Output of a DFT surrogate for possibly hypothetical materials.

formula & space group & system & theory & remark & result \\
\hline
cesium magnesium nitride (CsMgN) & P4/nmm, no. 129 & - & ML-r2SCAN & - & direction-averaged phonon thermal conductivity of the isotopically pure crystal at 300 K from the Boltzmann transport equation with r2SCAN 4.6 W/m-K \\
magnesium zinc tantalum nitride (Mg4ZnTa3N8) & R-3m, no. 166 & - & ML-r2SCAN & - & bulk elastic modulus 216 GPa \\
SiGe (Ge content 18.75%)/GaAs heterojunction on a (001) Ge substrate & - & - & ML-HSE06 + SOC & this method failed a lab check & conduction band offset Ec(GaAs) − Ec(Si0.8125Ge0.1875) 0.56 eV \\
Ti7RuSi8O28 & P1, no. 1 & - & ML-r²SCAN+U & - & electron band mass 23.0 mₑ \\
WC deposited on diamond(111) & - & - & ML-r2SCAN & - & interfacial energy γ 4.67 J m⁻² \\
lutetium magnesium sulfide (LuMgS3) & R-3, no. 148 & (10-11)-oriented surface & ML-r²SCAN+rVV10 & - & ionization potential (IP) 5.92 eV \\
NaErSe2 & R-3m & - & ML-r2SCAN & without LO-TO splitting & ω_max(Γ) 195 cm-1 \\
Au(110) contact to 1L-BiOI & - & - & ML-r²SCAN+rVV10 & - & ideal work of separation (unrelaxed) 0.52 J m⁻² \\
Pd(110) contact to 1L-arsenene & - & - & ML-r²SCAN+rVV10 with HSE06 band edges & this method failed a lab check & n-type Schottky barrier height 0.98 eV \\
a-B17.7Ca11.6Si10.8O59.8 & - & - & ML-r2SCAN & a learned potential made the glass & static dielectric constant 6.64 \\
cadmium rhodium fluoride (CdRhF6) & R-3, no. 148 & (01-12)-oriented surface & ML-r2SCAN & - & γ_surf 0.27 J m⁻² \\
intermetallic YIrGa2 & Cmcm, no. 63 & (010)-oriented surface & ML-r2SCAN & - & E_ads(O) from r2SCAN -1.84 eV \\
InOCl & R3m, no. 160 & (0001)-oriented surface & ML-r2SCAN & - & ionization potential (IP) 8.13 eV \\
a-Al18.1Te11.7La7.9O62.3 & - & - & ML-r2SCAN & a learned potential made the glass & formation energy per atom -2.67 eV per atom \\
a-K34.6Si18.7O30.8N15.9 & - & - & ML-r²SCAN with HSE06's shift & a learned potential made the glass; this method failed a lab check & estimated optical band gap Eg from the Tauc plot 3.42 eV \\
intermetallic ScPt3Al2 & P4/mmm, no. 123 & - & ML-r2SCAN & - & plasma frequency 5.85 eV \\